Compound	Space group	Functional	Result
β-GeBr4	-	ML-r2SCAN+rVV10	predicted energy gap 3.42 eV
Ga6Sn5Bi4Se20	P1	ML-r2SCAN meta-GGA	low-frequency dielectric constant 34.5